Estimated by a model fitted to DFT

Within surrogate r2SCAN+rVV10, Cmcm YGe(111) on C2/m ZnV2O6(10-1) (remark: this method failed a lab check: work of separation) is found to have a work of separation of 1.8 J/m².
fcc Au(100) on top of tetragonal LaCuOSe(102) was studied in surrogate r2SCAN+rVV10 (remark: this method failed a lab check: work of separation), where its work of separation equals 1.13 J/m².
Nb$_2$C(0001) (anti-CdI2 type) with a Ca(001) overlayer was studied in surrogate r2SCAN+rVV10 (remark: this method has passed no lab check, and failed one on pairs that react), where its work of separation equals 2.23 J/m².
orthorhombic ScGe$_2$(010) on top of tetragonal BaTiO$_3$(110) was studied in surrogate r2SCAN+rVV10 (remark: this method failed a lab check: work of separation), where its work of separation equals 1.52 J/m².